amorphous Zr0.6Mg0.29Si0.11O1.71 | ML-r2SCAN (remark: a learned potential made the glass) | static relative permittivity εr: 17.9
amorphous Se0.6As0.23Ge0.17 | ML-r2SCAN (remark: a learned potential made the glass) | static relative permittivity εr: 9.4
amorphous Zr69Ti31 oxide | ML-r2SCAN (remark: a learned potential made the glass) | static relative permittivity εr: 25.4
amorphous P0.71B0.29O2.21 | ML-r2SCAN (remark: a learned potential made the glass) | static relative permittivity εr: 4.71
amorphous Ag61S27Ga12 oxide | ML-r2SCAN (remark: a learned potential made the glass) | static relative permittivity εr: 12.2
amorphous Sb33N40H27 at 2.553 g/cm³ | ML-r2SCAN (remark: a learned potential made the glass) | static relative permittivity εr: 18.0
amorphous Y0.67Ti0.33O1.67 | ML-r2SCAN (remark: a learned potential made the glass) | static relative permittivity εr: 21.0
amorphous Al54Lu25Zr21 oxide | ML-r2SCAN (remark: a learned potential made the glass) | static relative permittivity εr: 13.1